Surrogate-model predictions

According to surrogate r2SCAN+rVV10, Li(110)/ruthenium diboride-structured RuB2(110) (remark: this method has passed no lab check, and failed one on pairs that react) has an interfacial cleavage energy of 2.7 J/m^2.
At the surrogate r2SCAN+rVV10 level, HfGe2(001) on top of ThN(100) shows a work of separation (WoS) of 2 J/m^2.
At the surrogate r2SCAN+rVV10 level, V(110) on top of Ta(100) shows a work of separation (WoS) of 4.5 J/m^2.
According to surrogate r2SCAN+rVV10, R-3m AgScO2(0001) on Pnma SrZnO2(100) has a work of separation (WoS) of 2 J/m^2.
According to surrogate r2SCAN+rVV10, PdGa(100) on top of ZrSe3(001) (remark: this method failed a lab check: work of separation) has a work of separation (WoS) of 0.8 J/m^2.
At the surrogate r2SCAN+rVV10 level, Au(111)/Ti-terminated 211 MAX-structured Ti2GaC(0001) (remark: this method has passed no lab check, and failed one on pairs that react) shows an interfacial cleavage energy of 4.2 J/m^2.
At the surrogate r2SCAN+rVV10 level, β-Co(111) on top of YGe(001) shows a work of separation (WoS) of 2.6 J/m^2.